Surrogate-model predictions

Crystal  Symmetry  System  Method  Remark  Result
3C-SiC  F-43m  Cl_C substitution next to a hydrogen atom at an interstitial site  ML-HSE06  shallow levels aren't counted  location of ε(+4/+2) above the valence band edge 0.15 eV
α-Al2O3  R-3c  substitutional Re on the Al sublattice paired with a N_i interstitial  estimated HSE06  shallow levels aren't counted  position of the -1/-2 level above the VBM 7.17 eV
monoclinic HfO2  -  Cr_i interstitial paired with a Cu_i interstitial  ML-predicted HSE06  -  binding energy for all-neutral constituents 1 eV